Machine-learning estimates, not calculations

Calculations on K(110) deposited on LiTaO₃(11−20) with estimated r2SCAN+rVV10 (remark: this method failed a lab check: a work of adhesion's change between two substrates) yield an ideal work of separation (W_sep) of 0.91 J/m².
With estimated r2SCAN+rVV10, we obtain for V₂B₃(010) on a Ti₃AlC(100) substrate a separation work of 6.34 J/m².
Calculations on MgF₂(100) on a SnS₂(0001) substrate with estimated r2SCAN+rVV10 yield a separation work of 0.21 J/m².
With estimated r2SCAN+rVV10, we obtain for Tb(10-11) on an AlInN₂(010) [wurtzite (10-10)] substrate (remark: this method failed a lab check: work of separation) a separation work of 3.15 J/m².
With estimated r2SCAN+rVV10, we obtain for Ni₃C(10-14) on a Li₃Sb(110) substrate (remark: this method failed a lab check: work of separation) a separation work of 2.29 J/m².
Calculations on Mo₃Ge(100) on a Fe₂B(101) substrate with estimated r2SCAN+rVV10 yield a separation work of 3.91 J/m².
Calculations on Cu(110) on a Bi₃Se₄(0001) substrate with estimated r2SCAN+rVV10 yield a separation work of 1.56 J/m².
With estimated r2SCAN+rVV10, we obtain for YScO₃(001) on a TbNiSb(110) substrate a separation work of 1.55 J/m².
With estimated r2SCAN+rVV10, we obtain for MgPd(110) on a WSi₂(110) substrate a separation work of 2.9 J/m².
With estimated r2SCAN+rVV10, we obtain for Ibam Ba2ZnBi2(010) on Pnma SrY2O4(001) a separation work of 0.72 J/m².
With estimated r2SCAN+rVV10, we obtain for LiPd(10-11) on a BaF₂(111) substrate (remark: this method failed a lab check: work of separation) a separation work of 0.74 J/m².
With estimated r2SCAN+rVV10, we obtain for Fd-3m LuRh2(100) on Pnma HfSi(110) a separation work of 3.78 J/m².
Calculations on SrF₂(110) on an InGaO₃(0001) substrate with estimated r2SCAN+rVV10 yield a separation work of 1.1 J/m².
With estimated r2SCAN+rVV10, we obtain for BiOI(001) on a Cu₂WS₄(001) substrate a separation work of 0.26 J/m².
Calculations on YbIn(110) on an α-W(110) substrate with estimated r2SCAN+rVV10 yield a separation work of 3.04 J/m².
With estimated r2SCAN+rVV10, we obtain for CdGeAs₂(110) on a SrMg₂N₂(10-11) substrate a separation work of 0.7 J/m².
Calculations on LaPd₃(111) on a SrSn(010) substrate with estimated r2SCAN+rVV10 yield a separation work of 1.43 J/m².
With estimated r2SCAN+rVV10, we obtain for Ti₂AlC(0001) on an In(110) substrate a separation work of 2.96 J/m².
Calculations on Ni₃P(110) on a Bi₂Se₃(0001) substrate with estimated r2SCAN+rVV10 (remark: this method failed a lab check: work of separation) yield a separation work of 0.86 J/m².
Calculations on YCu₅(10-10) on a Ba₃Nb₂O₈(0001) substrate with estimated r2SCAN+rVV10 (remark: this method failed a lab check: work of separation) yield a separation work of 0.95 J/m².
Calculations on Pm-3m BaSnO3(100) on F-43m CdTe(100) with estimated r2SCAN+rVV10 yield a separation work of 0.78 J/m².
Calculations on Fm-3m Fe3Si(111) on R-3m NaLuS2(0001) with estimated r2SCAN+rVV10 (remark: this method failed a lab check: work of separation) yield a separation work of 1.16 J/m².
Calculations on Ti₄O₅(101) on a RuAl(110) substrate with estimated r2SCAN+rVV10 yield a separation work of 4.16 J/m².
With estimated r2SCAN+rVV10, we obtain for Hf₃Te₂(001) on a Ba₄As₂O(001) substrate (remark: this method failed a lab check: work of separation) a separation work of 0.5 J/m².